Machine-learning estimates, not calculations

[ML-predicted r2SCAN+rVV10] Sr3SnO (100) (Pm-3m) on a Cu (111) (Fm-3m) substrate: interfacial work of separation = 1.72 J m⁻²
[ML-predicted r2SCAN+rVV10] VP (10-10) (P63/mmc) on a Ge (110) (Fd-3m) substrate (remark: this method failed a lab check: work of separation): interfacial work of separation = 1.72 J m⁻²
[ML-predicted r2SCAN+rVV10] YZn (100) (Pm-3m) on a RbLuS2 (10-14) (R-3m) substrate (remark: this method failed a lab check: work of separation): interfacial work of separation = 0.9 J m⁻²
[ML-predicted r2SCAN+rVV10] LaOF (101) (P4/nmm) on an AgCuS (001) (Cmcm) substrate: interfacial work of separation = 0.68 J m⁻²
[ML-predicted r2SCAN+rVV10] Nd (0001) (P63/mmc) on a RbLaO2 (0001) (R-3m) substrate (remark: this method failed a lab check: work of separation): interfacial work of separation = 0.26 J m⁻²
[ML-predicted r2SCAN+rVV10] NbGa3 (001) (I4/mmm) on a W2B (001) (I4/mcm) substrate: interfacial work of separation = 5.67 J m⁻²
[ML-predicted r2SCAN+rVV10] Pm-3m Fe4N(100) on Pnma MoGe2(001): interfacial work of separation = 3.94 J m⁻²
[ML-predicted r2SCAN+rVV10] NiAl (110) (Pm-3m) on a Ta2B (001) (I4/mcm) substrate: interfacial work of separation = 3.95 J m⁻²
[ML-predicted r2SCAN+rVV10] YbSi2 (11-21) (P6/mmm) on a SrO2 (001) (I4/mmm) substrate (remark: this method failed a lab check: work of separation): interfacial work of separation = 2.22 J m⁻²
[ML-predicted r2SCAN+rVV10] Ti2AlC (0001) (P63/mmc) on a Pt2B (0001) (P63/mmc) substrate: interfacial work of separation = 6.14 J m⁻²
[ML-predicted r2SCAN+rVV10] P63/mmc C(0001) on Fm-3m PrH2(111): interfacial work of separation = 0.71 J m⁻²
[ML-predicted r2SCAN+rVV10] CuAu3 (110) (Pm-3m) on a MoN (10-10) (P63mc) substrate: interfacial work of separation = 2.85 J m⁻²